Estimated by a model fitted to DFT

## beta-Si$_3$N$_4$, Be–C defect pair (Be$_{Si}$–C$_{N}$)
ML-estimated HSE06 results
remark: shallow levels aren't counted
transition level above valence band (-2/-3): 3.99 eV

## bixbyite In$_2$O$_3$, P–vacancy defect pair (P$_{In}$–Vac$_{In}$)
ML-predicted HSE06 results
remark: shallow levels aren't counted
transition level above valence band (+3/+2): 0.33 eV

## cubic Y2O3 in Ia-3, Sc on Y's site next to interstitial Li
ML-estimated HSE06 results
remark: shallow levels aren't counted
transition level above valence band (+2/+1): 0.33 eV

## alpha-quartz SiO2 in P3221, Zn on Si's site next to interstitial Fe
ML-predicted HSE06 results
remark: shallow levels aren't counted
transition level above valence band (+2/+1): 0.09 eV

## ceria (CeO2) in Fm-3m, Se on O's site next to Zn on Ce's site
surrogate HSE06 results
remark: shallow levels aren't counted
transition level above valence band (+2/0): 1.53 eV

## antiferrodistortive TiSrO$_3$, Sn–vacancy defect pair (Sn$_{Sr}$–Vac$_{Sr}$)
ML-predicted HSE06 results
remark: shallow levels aren't counted
transition level above valence band (+2/0): 0.59 eV

## sapphire (Al$_2$O$_3$), La–Na defect pair (La$_{Al}$–Na$_{i}$)
ML-HSE06 results
remark: shallow levels aren't counted
transition level above valence band (+2/+1): 0.56 eV

## 4H-SiC in P6$_3$mc, O–Te defect pair (O$_{C}$–Te$_{C}$)
ML-predicted HSE06 results
remark: shallow levels aren't counted
transition level above valence band (+2/0): 2.45 eV

## diamond cubic Si in Fd-3m, Ag on Si's site next to Te on Si's site
ML-estimated HSE06 results
remark: shallow levels aren't counted
transition level above valence band (+2/+1): 0.03 eV

## diamond-cubic Ge in Fd-3m, Si on Ge's site next to interstitial C
ML-estimated HSE06 results
remark: shallow levels aren't counted
transition level above valence band (+1/0): 0.04 eV

## HfO2 in Pca21, B on Hf's site next to C on O's site
ML-HSE06 results
remark: shallow levels aren't counted
transition level above valence band (-3/-5): 5.86 eV

## alpha-quartz GeO$_2$, Ga–Sn defect pair (Ga$_{Ge}$–Sn$_{Ge}$)
estimated HSE06 results
remark: shallow levels aren't counted
transition level above valence band (0/-1): 1.49 eV

## zinc-blende CdTe in F$\bar{4}$3m, P–Sr defect pair (P$_{Te}$–Sr$_{Cd}$)
ML-estimated HSE06 results
remark: shallow levels aren't counted
transition level above valence band (+1/-1): 0.21 eV

## α-GaN, Y–F defect pair (Y$_{Ga}$–F$_{i}$)
ML-estimated HSE06 results
remark: shallow levels aren't counted
transition level above valence band (0/-1): 0.63 eV

## rhombohedral LaAlO3 in R-3c, Zr on La's site next to interstitial vanadium (V, which isn't a vacancy)
surrogate HSE06 results
remark: shallow levels aren't counted
transition level above valence band (+1/0): 4.5 eV

## wurtzite AlN, Se–Li defect pair (Se$_{N}$–Li$_{i}$)
ML-HSE06 results
remark: shallow levels aren't counted
transition level above valence band (+1/0): 4.65 eV

## zinc-blende GaAs in F-43m, interstitial Co next to interstitial Ga
ML-HSE06 results
remark: shallow levels aren't counted
transition level above valence band (+4/+2): 0 eV

## monoclinic ZrO2 in P21/c, Cl on O's site next to S on O's site
surrogate HSE06 results
remark: shallow levels aren't counted
transition level above valence band (+7/+5): 0.83 eV

## diamond (C), substitutional vanadium dopant adjacent to an interstitial Mn atom
ML-estimated HSE06 results
remark: shallow levels aren't counted
transition level above valence band (+3/+2): 0.34 eV

## cubic Sc$_2$O$_3$ in Ia$\bar{3}$, Zr–Fe defect pair (Zr$_{Sc}$–Fe$_{i}$)
ML-HSE06 results
remark: shallow levels aren't counted
transition level above valence band (+1/0): 5 eV

## InGaZnO4 in P2/m, La on In's site next to S on O's site, an ordered alloy
ML-estimated HSE06 results
remark: shallow levels aren't counted
transition level above valence band (+2/0): 1.22 eV

## sinoite (Si$_2$N$_2$O), Mg–Sr defect pair (Mg$_{Si}$–Sr$_{Si}$)
ML-estimated HSE06 results
remark: shallow levels aren't counted
transition level above valence band (+2/+1): 0.18 eV

## HfSiO4 in I41/amd, N on O's site next to W on Hf's site
ML-predicted HSE06 results
remark: shallow levels aren't counted
transition level above valence band (-3/-4): 7.02 eV

## rutile SnO2 in P42/mnm, Cd on Sn's site next to Sb on Sn's site
estimated HSE06 results
remark: shallow levels aren't counted
transition level above valence band (+1/0): 0.46 eV

## beta-Ga2O3 in C2/m, Ag on Ga's site next to Ag on Ga's site
surrogate HSE06 results
remark: shallow levels aren't counted
transition level above valence band (-1/-2): 1.95 eV

## BN in F$\bar{4}$3m, Ca–F defect pair (Ca$_{B}$–F$_{i}$)
ML-predicted HSE06 results
remark: shallow levels aren't counted
transition level above valence band (+1/0): 0.58 eV

## wurtzite BeO in P63mc, Li on Be's site next to interstitial Cu
estimated HSE06 results
remark: shallow levels aren't counted
transition level above valence band (+1/0): 3.65 eV

## CuAu-I ordered In$_{0.5}$Ga$_{0.5}$As in P$\bar{4}$m2, Be–Ca defect pair (Be$_{Ga}$–Ca$_{In}$), ordered alloy
surrogate HSE06 results
remark: shallow levels aren't counted
transition level above valence band (-1/-2): 0.23 eV

## cuprite Cu$_2$O, C–H defect pair (C$_{O}$–H$_{i}$)
surrogate HSE06 results
remark: shallow levels aren't counted
transition level above valence band (0/-1): 0.71 eV

## zincite (ZnO), Cr–Mn defect pair (Cr$_{i}$–Mn$_{i}$)
ML-predicted HSE06 results
remark: shallow levels aren't counted
transition level above valence band (+4/+3): 0.56 eV

## HfZrO4 in Pc, C on O's site next to Fe on Hf's site, an ordered alloy
surrogate HSE06 results
remark: shallow levels aren't counted
transition level above valence band (-3/-4): 3.91 eV

## fluorite CaF$_2$, Na–Sr defect pair (Na$_{Ca}$–Sr$_{Ca}$)
estimated HSE06 results
remark: shallow levels aren't counted
transition level above valence band (+1/0): 0.89 eV